Machine-learning estimates, not calculations

Within estimated DFT (r2SCAN), vacancy-assisted diffusion of substitutional Ba on Ti sites in anatase TiO$_{2}$ (q=-6) is found to have a migration barrier of 2.26 eV.

Within surrogate hybrid DFT (HSE06), Ti migration by the vacancy mechanism in SiC (space group F-43m) (3C, on Si's site, paired with a vacancy of Si, charge +1) is found to have a migration barrier of 6.32 eV.

Within ML-estimated DFT (r2SCAN), Ti migration by the vacancy mechanism in BeO (space group P63mc) (wurtzite, on Be's site, paired with a vacancy of Be, charge 0) is found to have a migration barrier of 2.4 eV.

I hopping between interstitial positions in bulk 2H-WS$_{2}$ (q=+3) was studied in ML-DFT (r2SCAN), where its migration barrier equals 1.24 eV.

Ta hopping between interstitial positions in tetragonal SnO (q=0) was studied in estimated DFT (r2SCAN), where its migration barrier equals 1.13 eV.

Within estimated hybrid DFT (HSE06), vacancy-assisted diffusion of substitutional Ti on Ga sites in zincblende GaSb (q=+1) is found to have a migration barrier of 1.79 eV.

N migration by the interstitial mechanism in SiO2 (space group P3221) (α-quartz, charge +1) was studied in surrogate DFT (r2SCAN), where its migration barrier equals 1.41 eV.

P hopping between interstitial positions in rocksalt MgO (q=+5) was studied in ML-predicted DFT (r2SCAN), where its migration barrier equals 3.33 eV.

Within ML-estimated hybrid DFT (HSE06), Ca migration by the interstitial mechanism in Y3Al5O12 (space group Ia-3d) (garnet, charge +2) is found to have a migration barrier of 0.86 eV.

Within surrogate hybrid DFT (HSE06), Cr migration by the interstitial mechanism in In2O3 (space group Ia-3) (bixbyite, charge +2) is found to have a migration barrier of 1.03 eV.

Sb migration by the interstitial mechanism in Ge (space group Fd-3m) (diamond-cubic, charge +1) was studied in ML-predicted DFT (r2SCAN), where its migration barrier equals 0.96 eV.

Within ML-estimated DFT (r2SCAN), Ni migration by the interstitial mechanism in LaAlO3 (space group R-3c) (rhombohedral, charge 0) is found to have a migration barrier of 1.14 eV.

B hopping between interstitial positions in rutile GeO$_{2}$ (q=+1) was studied in estimated hybrid DFT (HSE06), where its migration barrier equals 1.34 eV.

Vacancy-assisted diffusion of substitutional Ni on C sites in diamond-cubic C (q=0) was studied in surrogate DFT (r2SCAN), where its migration barrier equals 7.24 eV.

Within ML-estimated DFT (r2SCAN), Ga hopping between interstitial positions in zincblende AlAs (q=+1) is found to have a migration barrier of 1.16 eV.

Sn hopping between interstitial positions in bulk 2H-WSe$_{2}$ (q=+2) was studied in ML-predicted DFT (r2SCAN), where its migration barrier equals 1.56 eV.